* a-SiAlON (33.8 at.% Si, 1.8 at.% Al, 52.8 at.% O and 11.6 at.% N): ML-r2SCAN (remark: a learned potential made the glass) DC dielectric constant 4.67
* monoclinic Ni2Si2Zn (C2/m): ML-r2SCAN estimated bandgap 0.00 eV
* triclinic Ba9Y2As4S18 (P-1): ML-r²SCAN+rVV10 bulk modulus K 39.7 GPa
* Ra2MgF6 (Fmmm): ML-r2SCAN electronic contribution to the dielectric constant from r2SCAN 2.41
* In0.5625Ga0.4375As/In0.375Ga0.625P on GaAs(001): ML-HSE06+SOC (remark: this method failed a lab check) Ev(In0.5625Ga0.4375As) - Ev(In0.375Ga0.625P) 0.64 eV
* SrIrPdSb2 (P21/m): ML-r2SCAN Drude plasma energy ħΩ_p 3.94 eV
* amorphous Si58Ba28Nb14 oxide: ML-r²SCAN+rVV10 (remark: a learned potential made the glass) modulus of elasticity 54 GPa
* cubic TiTa3Os4Ir4Co3Al (P-43m): ML-r2SCAN E_f -0.47 eV/atom
* Fm-3m NdS(100) on F-43m GaN(110): ML-r²SCAN+rVV10 with HSE06 band edges (remark: this method failed a lab check; 4f levels left out) n-SBH 0.67 eV
* monoclinic KAgTeS3 (P2_1/c), at 300 K: ML-r2SCAN lattice thermal conductivity κ_pure of isotopically pure material 0.60 W/mK
* orthorhombic SrCaZnP2 (Cmc2_1): ML-HSE06, on the structure from r²SCANh ε∞ (HSE06) 7.96
* cubic HgCd3Te4 (P-43m), lithium on the cadmium site, in the growth that favours it most: ML-r²SCAN+rVV10 with HSE06 band edges (remark: further charges may be stable) defect formation energy E^f for a mid-gap Fermi level 0.28 eV